Crystal; Method; Specific interfacial energy [J m-2]
interface between LaNi3 and diamond(111); ML-DFT (r2SCAN); 2.8
interface between Sc3In and c-BN(001); ML-DFT (r2SCAN); 1.0
interface between LaIr5 and Ga2AsSb(110); ML-DFT (r2SCAN); -0.6
interface between Ni3B and ZnTe(110); ML-DFT (r2SCAN); 1.3
interface between RuB2 and AlGaSb2(110); ML-DFT (r2SCAN); 1.0
interface between LaB6 and BAs(001); ML-DFT (r2SCAN); 1.4
interface between V and BeTe(001); ML-DFT (r2SCAN); 1.0
interface between Mo2B and O-terminated diamond(111); ML-DFT (r2SCAN); -3.0